Surrogate-model predictions

compound & symmetry & case & method & remark & result \\
\hline
CdTe & F-43m & Y migration by the vacancy mechanism, zinc-blende, on Cd's site, paired with a vacancy of Cd, charge -1 & surrogate HSE06 & - & migration barrier 1.29 eV \\
ferroelectric orthorhombic HfO2 & - & complex of silicon on the hafnium site and a hafnium atom at an interstitial site & ML-estimated HSE06 & - & binding energy with pair and constituents neutral 2.36 eV \\
β-Si3N4 & - & first-neighbour pair formed by S on the N sublattice and a vacant Si site & ML-HSE06 & - & binding energy associated with S_N(+1) + v_Si(-4) → S_N–v_Si(-3) 4.84 eV \\
C & Fd-3m & diffusing Br interstitials in charge state +3, diamond-cubic & ML-r2SCAN & - & migration energy 5.25 eV \\
β-Ga2O3 & - & Sr substituting Ga and migrating via a Ga vacancy, q = -4 & surrogate r2SCAN & - & migration barrier 2.36 eV \\
4H-SiC & - & single F atom replacing C with the Al-on-Si substitution as its nearest neighbour & surrogate HSE06 & shallow levels aren't counted & energy of the +2/0 transition above the valence band top 1.56 eV \\
LiTaO3 & R3c & Co migration by the interstitial mechanism, rhombohedral, charge +1 & ML-estimated HSE06 & - & hopping barrier for long-range diffusion 1.46 eV \\
α-Al2O3 & - & complex of Ba replacing an Al atom and a Be atom at an interstitial site & surrogate HSE06 & - & equilibrium binding energy at the valence band's top -0.39 eV \\
rutile GeO2 & - & single Cl atom replacing O with Sn at a site normally held by Ge as its nearest neighbour & surrogate HSE06 & - & association energy for Cl_O(+1) + Sn_Ge(0) → Cl_O–Sn_Ge(+1) -0.2 eV \\
rutile SnO2 & - & Sr on Sn's site next to interstitial F & ML-HSE06 & shallow levels aren't counted & ε(-1/-2) referenced to the valence band edge 1.45 eV \\
α-quartz SiO2 & - & nearest-neighbor pair of an extra, interstitial oxygen atom and strontium replacing a silicon atom & ML-HSE06 & - & binding energy (attraction positive) for Sr_Si(-2) + O_i(0) → Sr_Si–O_i(-2) 1.11 eV \\
rhombohedral LaAlO3 & - & N on the O sublattice next to Ga at a site normally held by La & surrogate HSE06 & shallow levels aren't counted & position of the -1/-3 level above the VBM 4.76 eV \\